Estimated by a model fitted to DFT

Q: What does surrogate r²SCAN+rVV10 give for Ccce AuSn$_4$ (001) deposited on P2$_1$/c Co$_2$Al$_9$ (001)?
A: The interface separation energy is 1.78 J/m².

Task: estimate the surrogate r²SCAN+rVV10 result for P6$_3$/mmc CrSb (10$\bar{1}$0) deposited on P$\bar{3}$m1 Ta$_2$C (01$\bar{1}$1).
Answer: interface separation energy 2.84 J/m²

Task: estimate the surrogate r²SCAN+rVV10 result for P$\bar{3}$m1 Ti$_2$O (0001) deposited on Cmcm BaZnOS (010) (remark: this method failed a lab check: work of separation).
Answer: interface separation energy 1.52 J/m²

Q: What does surrogate r²SCAN+rVV10 give for Pm$\bar{3}$m SrMg (110) deposited on I4/mmm MoSi$_2$ (101)?
A: The interface separation energy is 2.14 J/m².

Q: What does surrogate r²SCAN+rVV10 give for P6$_3$/mmc Mg (10$\bar{1}$0) deposited on Pnma CaSc$_2$O$_4$ (100) (remark: this method failed a lab check: work of separation)?
A: The interface separation energy is 0.87 J/m².

Q: What does surrogate r²SCAN+rVV10 give for Fm$\bar{3}$m Au (111) deposited on Fm$\bar{3}$m La (100)?
A: The interface separation energy is 3.07 J/m².

Q: What does surrogate r²SCAN+rVV10 give for Ag(111) on InTaO4(−111) (wolframite structure) (remark: this method failed a lab check: a work of adhesion's change between two substrates)?
A: The work of interfacial separation per unit area is 0.77 J/m².

Q: What does surrogate r²SCAN+rVV10 give for Fm$\bar{3}$m NdSe (100) deposited on P6$_3$/mcm Y$_5$Si$_3$ (10$\bar{1}$0)?
A: The interface separation energy is 1.55 J/m².